Surrogate-model predictions

Q: What does ML-r²SCAN+rVV10 give for BaNbO₃ (111) on a ZnTiO₃ (0001) substrate (remark: this method failed a lab check: work of separation)?
A: The W_sep is 2.47 J m-2.

Q: What does ML-r²SCAN+rVV10 give for Ni₃Ge (100) on a LaOF (001) substrate (remark: this method failed a lab check: work of separation)?
A: The W_sep is 1.11 J m-2.

Task: estimate the ML-r²SCAN+rVV10 result for ScRh₃ (100) on a CaCN₂ (01-12) substrate (remark: this method failed a lab check: work of separation).
Answer: W_sep 1.21 J m-2

Task: estimate the ML-r²SCAN+rVV10 result for Pm-3m NbRh3(100) on P-43m Cu3NbSe4(110) (remark: this method failed a lab check: work of separation).
Answer: W_sep 2.26 J m-2